Formula, Theory, Remark, Zero-frequency dielectric constant
"amorphous AlHfOxNy (Al:Hf = 50:50, O:N = 41:59)", ML-r2SCAN, a learned potential made the glass, 17